Estimates from a network trained on simulations for possibly hypothetical materials (not simulated directly).

compound, theory, remark, Young's modulus [GPa]
amorphous Si56Ca26Ti18 oxide, ML-r²SCAN+rVV10, a learned potential made the glass, 71
amorphous Ir67B33 oxynitride with 16% N, ML-r²SCAN+rVV10, a learned potential made the glass, 89
amorphous As9Ge5Se73S13, ML-r²SCAN+rVV10, a learned potential made the glass, 12.0
"Co–Nb–P metallic glass (67 at.% Co, 19 at.% Nb and 14 at.% P)", ML-DFT (r2SCAN), a learned potential made the glass; the modulus is about 15% above a fully relaxed glass's, 170
amorphous In62Si38 oxide, ML-r²SCAN+rVV10, a learned potential made the glass, 90
a-Y0.53Hf0.39Al0.08Ox, ML-r²SCAN+rVV10, a learned potential made the glass, 128
amorphous Ti93Co4Sr3 oxynitride with 45% N, ML-r²SCAN+rVV10, a learned potential made the glass, 154
"a-Ga–Te–Se (26 at.% Ga, 28 at.% Te and 46 at.% Se)", ML-r²SCAN+rVV10, a learned potential made the glass, 24.1
a-Sn0.62Ta0.23Al0.15Ox, ML-r²SCAN+rVV10, a learned potential made the glass, 125
amorphous Co80Fe13Zr7, ML-DFT (r2SCAN), a learned potential made the glass; the modulus is about 15% above a fully relaxed glass's, 152
a-Si0.35Al0.33P0.26Ba0.06Ox, ML-r²SCAN+rVV10, a learned potential made the glass, 63
a-ZrSiOx (Zr:Si = 68:32), ML-r²SCAN+rVV10, a learned potential made the glass, 110